Compound; Space group; Case; Theory; Remark; Result
rhombohedral AgMnSe₂(11-23) surface; No. 160; -; ML-DFT-r2SCAN; -; vacuum work function 5.44 eV
Co(0001)/wurtzite-type ZnO(10−10); -; -; ML-r²SCAN+rVV10; this method failed a lab check; separation work 1.82 J/m²
triclinic MoNb₄O₁₃; No. 1; -; ML-DFT-r2SCAN; -; E_f -2.70 eV/atom
tetragonal Br₃KMn; No. 127; -; ML-DFT-HSE06; -; ε_inf 3.32
monoclinic C₁₆H₁₂O₅Zn; No. 13; -; ML-r²SCAN+rVV10; -; conduction-band effective mass 4.7 m₀
SrTi2SnO6; R32; -; ML-r²SCAN and HSE06; -; ε_inf 5.55
trigonal BeMgO₂; No. 156; -; ML-DFT-r2SCAN; -; G-modulus 75 GPa
Sr2MgSc3CrTe4Se5; P3; at 300 K; ML-DFT-r2SCAN; -; isotope-pure lattice thermal conductivity (LTC) 1.42 W/m·K